{"compound": "Al4FeMg3", "space_group": "P4/mmm", "system": "(104) surface", "method": "ML-RPBE", "ΔE_O (RPBE) [eV]": -1.59}
{"compound": "PbCd4Te5", "space_group": "I4/mmm", "system": "(001) surface", "method": "an ML model of the study of adsorption in HSE06+D4 (starting from r²SCAN+rVV10's structures)", "adsorption energy of sulfur from HSE06 with the D4 dispersion correction [eV]": 0.61}
{"compound": "Ac8Li7S15", "space_group": "Pm", "system": "(001) surface", "method": "ML-r²SCAN", "r²SCAN adsorption energy of H [eV]": -0.35}
{"compound": "KPaS4Tl2", "space_group": "P2/m", "system": "(10-2) surface", "method": "an ML model of the study of adsorption in HSE06+D4 (starting from r²SCAN's structures)", "adsorption energy of oxygen from HSE06 with the D4 dispersion correction [eV]": 1.41}
{"compound": "C4Ti3V", "space_group": "Cmmm", "system": "(201) surface", "method": "ML-RPBE", "ΔE_OH* (RPBE) [eV]": 0.20}
{"compound": "CuRh2", "space_group": "Pnma", "system": "(102) surface", "method": "ML-RPBE", "ΔE_OH* (RPBE) [eV]": 0.19}
{"compound": "NiOsTa", "space_group": "Cmcm", "system": "(021) surface", "method": "ML-RPBE", "ΔE_N (RPBE) [eV]": -1.31}
{"compound": "Cd4InGaO7", "space_group": "P63/mmc", "system": "(0001) surface", "method": "ML-RPBE", "ΔE_N (RPBE) [eV]": 2.89}
{"compound": "Ga3Pt2", "space_group": "C2/m", "system": "(11-3) surface", "method": "ML-RPBE", "ΔE_OH* (RPBE) [eV]": -0.05}
{"compound": "IrU", "space_group": "Cmcm", "system": "(021) surface", "method": "ML-RPBE", "ΔE_H (RPBE) [eV]": -0.32}
{"compound": "GaSi2Tb2", "space_group": "C2/c", "system": "(310) surface", "method": "ML-r²SCAN", "r²SCAN adsorption energy of O [eV]": -2.17}
{"compound": "V2Ni3Ge", "space_group": "P63/mmc", "system": "(10-12) surface", "method": "an ML model of the study of adsorption in HSE06 (starting from r²SCAN+rVV10's structures)", "HSE06-calculated sulfur adsorption energy ΔE_S [eV]": -2.69}
{"compound": "CaCdO6Ti2", "space_group": "P21/m", "system": "(010) surface", "method": "an ML model of the study of adsorption in HSE06+D4 (starting from r²SCAN's structures)", "energy of adsorption of CO from the D4-corrected HSE06 hybrid functional [eV]": -0.64}
{"compound": "Ga2SeSi", "space_group": "I-42d", "system": "(110) surface", "method": "ML-RPBE", "ΔE_CO* (RPBE) [eV]": -0.25}
{"compound": "C4Si4Zr", "space_group": "I4/m", "system": "(001) surface", "method": "an ML model of the study of adsorption in HSE06 (starting from r²SCAN's structures)", "HSE06-calculated oxygen adsorption energy ΔE_O [eV]": -1.25}
{"compound": "Cu2GePd8", "space_group": "C2/m", "system": "(110) surface", "method": "an ML model of the study of adsorption in HSE06+D4 (starting from r²SCAN's structures)", "adsorption energy of hydrogen from HSE06 with the D4 dispersion correction [eV]": -0.69}
{"compound": "NaScTe2", "space_group": "R-3m", "system": "(0001) surface", "method": "ML-RPBE", "ΔE_O (RPBE) [eV]": 1.18}
{"compound": "Hf2Rh5Zn", "space_group": "Pbam", "system": "(201) surface", "method": "ML-r²SCAN", "energy of adsorption of H2O (r²SCAN meta-GGA) [eV]": -0.89}
{"compound": "AgAl6Li2PSe13", "space_group": "I-42m", "system": "(001) surface", "method": "ML-BEEF-vdW, on RPBE's structures", "BEEF-vdW oxygen adsorption energy E_ads [eV]": 1.19}
{"compound": "niobium monoarsenide", "space_group": "Pmmn", "system": "(001) surface", "method": "ML-r²SCAN", "r²SCAN adsorption energy of H [eV]": -0.56}
{"compound": "barium gallate", "space_group": "P21", "system": "(301) surface", "method": "ML-RPBE", "ΔE_CO* (RPBE) [eV]": -0.38}
{"compound": "CoRu2O6", "space_group": "Cmmm", "system": "(010) surface", "method": "ML-RPBE", "ΔE_H (RPBE) [eV]": -1.16}
{"compound": "CdP5Se", "space_group": "P4/mmm", "system": "(001) surface", "method": "ML-r²SCAN", "r²SCAN adsorption energy of F [eV]": -0.30}
{"compound": "blue gold (AuIn2)", "system": "(100) surface", "method": "an ML model of the study of adsorption in HSE06+D4 (starting from r²SCAN+rVV10's structures)", "adsorption energy of oxygen from HSE06 with the D4 dispersion correction [eV]": 1.07}
{"compound": "Ni5Zn2B2As", "space_group": "P4/mbm", "system": "(201) surface", "method": "an ML model of the study of adsorption in HSE06 (starting from r²SCAN's structures)", "ΔE_ads(OH) at the HSE06 level [eV]": -0.46}
{"compound": "GeSc4Te3", "space_group": "Cmmm", "system": "(010) surface", "method": "ML-r²SCAN", "r²SCAN adsorption energy of O [eV]": -1.27}
{"compound": "MgO2Zn", "space_group": "R-3m", "system": "(01-12) surface", "method": "an ML model of the study of adsorption in HSE06 (starting from r²SCAN's structures)", "ΔE_ads(CO) at the HSE06 level [eV]": -0.40}
{"compound": "BaPt2Cd4", "space_group": "P42/mnm", "system": "(101) surface", "method": "ML-RPBE", "ΔE_N (RPBE) [eV]": 1.31}
{"compound": "Fe2Ge2Tm", "space_group": "I4/mmm", "system": "(001) surface", "method": "ML-RPBE", "ΔE_N (RPBE) [eV]": -0.26}
{"compound": "V2Zn", "space_group": "P-3m1", "system": "(0001) surface", "method": "an ML model of the study of adsorption in HSE06+D4 (starting from r²SCAN's structures)", "adsorption energy of hydrogen from HSE06 with the D4 dispersion correction [eV]": -0.83}
{"compound": "Co6NiTi5", "space_group": "Immm", "system": "(103) surface", "method": "ML-RPBE", "ΔE_H (RPBE) [eV]": -0.72}
{"compound": "BiO4Pa", "space_group": "C2/m", "system": "(001) surface", "method": "an ML model of the study of adsorption in HSE06 (starting from r²SCAN's structures)", "ΔE_ads(H2O) at the HSE06 level [eV]": -0.49}